These calculated values have been blurred a little, so none is exact

monoclinic HfO2, C_O-Li_i complex by approximate HSE06 → transition level above valence band (0/-1) 2.7 eV
θ-Al2O3 (C2/m), 1NN complex of a vacancy on the O sublattice with a vacant Al site by approximate HSE06 → ε(+1/0) referenced to the valence band edge 1.04 eV
monoclinic ZrO2 (P21/c), N on the O site next to a H atom at an interstitial site by approximate HSE06 → transition level above valence band (+2/0) 1.49 eV